Estimates, from a fitted model

ML-estimated band-gap energy [eV]
Ag2 As1 Cd3 I3 S4: 2.2
AgCe0.08Se2As0.92: 1.2
Ag1 Ga1 Te3 Tl2: 0.8
Pd1 Se2 Zn1: 1.0
AlSb0.01As0.99: 2.1
K1.25Bi7.25Pb3.5Se14.1S0.9: 0.48
Hf2 La1 O7 Y1: 5.2
Cs0.97Na0.03K2Sb: 1.1
C4F6Se4Tc: 2.0
SrHgSn0.8Si0.2S4: 2.8
MgGeP2 (magnesium germanium phosphide): 2.1
In2 Na2 S6 Sn1: 2.6
Na2H3Re3C3S4O6: 2.8
Pb2.59Sn0.41O4: 2.5
O4 Ta1 Tl1: 3.3
Pb0.8Fe0.2Se: 0.54
K1 P1 Se4 Zn1: 2.5
Br5 In2 K3 Te2: 2.6
Cu1 H6 I2 N2: 2.4
F9 S1 Ta1: 5.7
Be0.1Hg0.9Te: 0.25
Cs0.94Rb0.06LuS2: 3.8
Rb0.85K0.15MnO4: 2.0
Cd1 Cs1 Eu3 Sb7 Zn6: 0.44